Approximate values: calculated results with some random noise added.

Using approximate HSE06, we find that the metastable (3+/4+) transition level above the valence band for a pair made of a nitrogen-on-oxygen substitution and an yttrium vacancy (N_O–V_Y) in C-type Y2O3 is about 0.79 eV.
The approximate r2SCAN functional places the diffusion activation energy Q for diffusion of the Ta_Ru-V_Ru complex in hcp Ru (P63/mmc, No. 194) at about 4.77 eV.
Result for vanadium migration by the interstitial mechanism in SiC (P63mc, 4H, charge +2, unpaired electrons: 3), approximate r2SCAN level, E_m in the (0 0 1) plane: 3.45 eV.
For the (+/2+) double donor level above the valence band of Nb on Sn's site next to Sb on Sn's site in rutile SnO2 (P42/mnm), approximate r2SCAN yields 1.74 eV.
With approximate r2SCAN, the change in the band discontinuities (GaAs minus germanium) for S_Ge at the GaAs/Ge(110) heterointerface (1.46×10¹⁴ per cm²) (remark: another sort of site lies lower) is 0.4 eV.
The approximate r²SCAN with HSE06 band edges result for the electron injection barrier of HfRu/gallium nitride (000-1) (remark: this method failed its lab check) is 1.8 eV.
For a pair made of a nitrogen-on-oxygen substitution and a silicon-on-germanium substitution (N_O–Si_Ge) in argutite (GeO2) (remark: N_O–Si_Ge(+4) has rearranged away from the named sites), the (0/4+) transition level above the valence band at the approximate HSE06 level of theory is about 0.75 eV.
For a pair made of a silver-on-zinc substitution and a tin-on-zinc substitution (Ag_Zn–Sn_Zn) in zincite (ZnO) (remark: at or just beyond a band edge in HSE06), we find the approximate r2SCAN (0/+) donor level above the valence band to be 1.85 eV.
